Rough figures, taken from calculations and perturbed at random

Calculations on the carbon–fluorine complex (C_O–F_i) in alpha-quartz SiO2 [P3221] with approximate HSE06 (remark: C_O–F_i can rearrange into a lower defect; F_i can rearrange into a lower defect) yield a binding energy (positive if they attract) (between neutral defects) of 4.11 eV.

With approximate HSE06, we obtain for the gallium–niobium complex (Ga_Ti–Nb_Ti) in rutile TiO2 [P42/mnm] (remark: sensitive to the host's soft mode) a transition level above valence band (0/-1) of 2.81 eV.

With approximate r2SCAN, we obtain for vacancy-mediated sulfur diffusion on the nitrogen sublattice in AlN (2+ charge state) (remark: The guest and the vacancy have formal charges of one sign, so they may repel, and be kept together only by the definition) a migration barrier (within the (0 0 1) plane) of 4.49 eV.

With approximate r2SCAN, we obtain for F_i diffusion in BeO [P63mc] (wurtzite, 1+ charge state) (remark: At the highest saddle the closed shell isn't the lowest electronic state) a migration barrier (in all three dimensions) of 1.93 eV.

Calculations on N on B's site next to N on B's site in h-BN [P63/mmc] with approximate HSE06 (remark: the host may rearrange around N_B–N_B(-1); the host may rearrange around N_B(-1)) yield a binding energy (positive if they attract) (N_B(-1) + N_B(0) → N_B–N_B(-1)) of 0.47 eV.

With approximate r2SCAN, we obtain for Se migration by the vacancy mechanism in MoS2 [P63/mmc] (bulk 2H, on S's site, paired with a vacancy of S, charge 0) (remark: At the highest saddle the closed shell isn't the lowest electronic state; If the spin changes on the way, to 2 unpaired electrons, the barrier in r2SCAN could be as low as 2.49 eV; If the spin changes on the way, to 2 unpaired electrons, the barrier in HSE06 could be as low as 2.41 eV) a migration barrier (within the (0 0 1) plane) of 2.76 eV.

Calculations on the tungsten–vacancy complex (W_In–V_Ga) in ZnGaInO4 [P2/m] (ordered alloy) with approximate HSE06 (remark: W_In–v_Ga(0) can rearrange into a lower defect; W_In–v_Ga can rearrange into a lower defect; the host may rearrange around v_Ga(0); v_Ga can rearrange into a lower defect) yield a binding energy (positive if they attract) (between neutral defects) of 6.14 eV.

With approximate r2SCAN, we obtain for Au_i diffusion in GaSb (1+ charge state) a migration barrier (in all three dimensions) of 0.09 eV.